# Estimates from a network trained on simulations for known or invented materials

[ML-r²SCAN+rVV10] tetragonal Ca2HgO2I2 [P4/mbm]: electron band mass = 0.46 mₑ
[ML-DFT-r2SCAN] LiAlP2O7 [C2]: static dielectric constant ε_0 = 8.1
[ML-r²SCAN+rVV10 with HSE06 band edges] orthorhombic GeSe(100) grown on orthorhombic InS(100): band offset VBM(GeSe) − VBM(InS) = 1.83 eV
[ML-DFT-r2SCAN] tetragonal ordered MgSn0.5Ge0.5P2 [I-4]: static dielectric constant ε_0 = 10.7
[ML-r²SCAN with hybrid band edges] La0.7Al0.3O1.5 on a 1L-WSe2 substrate (remark: a learned potential made the glass; this method failed a lab check): band offset CBM(La0.7Al0.3O1.5) − CBM(WSe2) = 2.92 eV
[ML-r²SCAN+rVV10 with HSE06 band edges] P63/mmc Cd(0001) on I-43m Li3NbO4(100) (remark: this method failed a lab check): n-SBH = 1.25 eV
[ML-DFT-r2SCAN] Al15In3CuBi4Pd15 [P4/mmm]: plasma frequency ω_p = 5.02 eV
[ML-r²SCAN+rVV10 with HSE06 band edges] monoclinic Nb2Se3(10-1) deposited on orthorhombic BeSiN2(100) (remark: this method failed a lab check): n-SBH = 4.16 eV
[ML-DFT-r2SCAN] ScNiSi contact to H-terminated diamond(110): interface energy per unit area = 0.68 J/m2
[ML-DFT-r2SCAN] monoclinic RbSb3S5 [P21/c]: ε_∞ = 7.42
[ML-r²SCAN+rVV10] monoclinic In2Sc2PaS6 [C2/m]: heat of formation = -1.61 eV/atom
[ML-DFT-r2SCAN] SmCo9Ga4 [I4/mcm], (103) surface: surface formation energy = 1.92 J/m2
[ML-r²SCAN+rVV10 with HSE06 band edges] cubic GaSb(100) grown on scheelite CaWO4(001): band offset VBM(GaSb) − VBM(CaWO4) = 5.05 eV
[ML-r²SCANh] Ca3Ta3Nb5Se4S18O13 [Cm]: ε_∞ = 5.15
[ML-DFT-r2SCAN] monoclinic Mg3TeO2 [Cc]: shear modulus = 25.9 GPa
[ML-DFT-r2SCAN] a-SiO2/(Pa,U)O_x/a-HfO2 (Pa:U = 75:25 in the interlayer) (remark: a learned potential made the glass; this method failed a lab check; the HfO2 is largely crystalline): ΔVt = -0.249 V
[ML-DFT-r2SCAN] rhombohedral CuPtF6 [R-3]: electron band mass = 7.8 mₑ
[ML-DD-RSH-CAM] orthorhombic Tl3PaS4 [Cmmm], S antisite on the Tl site (remark: further charges may be stable): trap level E_t − E_v (0/1−) = 0.16 eV
[ML-DFT-r2SCAN] Nb4TaN5 [I4/m], (310) surface: vacuum work function = 3.08 eV
[ML-r²SCAN+rVV10] HfTi2N3Cl3 [Pbcm]: electron band mass = 0.77 mₑ
[ML-DFT-r2SCAN] Ag3Sb contact to Si(111): interface energy per unit area = 0.56 J/m2
[ML-HSE06 with spin–orbit coupling] GaSb–In0.1875Al0.125Ga0.6875Sb heterointerface, (110) orientation, at the in-plane lattice constant of GaSb (remark: this method failed a lab check): band offset VBM(GaSb) − VBM(In0.1875Al0.125Ga0.6875Sb) = -0.03 eV
[ML-r²SCAN+rVV10] tetragonal ZnIn2S4 [I-4]: r2SCAN-BTE orientationally averaged lattice thermal conductivity at room temperature in the isotopically pure limit = 8.2 W/(m K)
[ML-r²SCAN+U+rVV10] cubic CaSrBeWO6 [F-43m]: shear modulus = 94 GPa
[ML-r²SCAN+rVV10 with HSE06 band edges] trigonal Sm2O2S(01-11) grown on tetragonal CuGaSe2(101) (remark: 4f levels left out): band offset VBM(Sm2O2S) − VBM(CuGaSe2) = -1.14 eV
[an ML model of a learned potential] Al17.4Si16.3Ti2.5O63.8 glass: mass density (ρ) = 2.52 g cm⁻³
[ML-DFT-HSE06] ScS2 [P21/c]: estimated VBM–CBM gap = 1.17 eV
[ML-DFT-r2SCAN] rhombohedral Zn2InCr3S8 [R-3m], (0001)-oriented surface: surface formation energy = 0.82 J/m2
[ML-r²SCAN+rVV10] monoclinic C13H18BrNO [P21]: heat of formation = -0.13 eV/atom
[ML-DFT-r2SCAN] GeTe glass (atomic ratio Ge:Te = 8:92) (remark: a learned potential made the glass): low-frequency dielectric constant = 36.3
[ML-DFT-r2SCAN] Ti3SiC2 on β-Ga2O3(100): interface energy per unit area = -3.22 J/m2
[ML-DFT-HSE06] tetragonal Hf2Zr4Ag3Se12 [I4/mmm]: estimated VBM–CBM gap = 0.00 eV